Machine-learning estimates, not calculations

{"compound": "HfO2", "system": "Cd on Hf moving with a neighbouring V_Hf with charge -6, polar orthorhombic", "method": "ML-HSE06", "migration barrier [eV]": 2.44}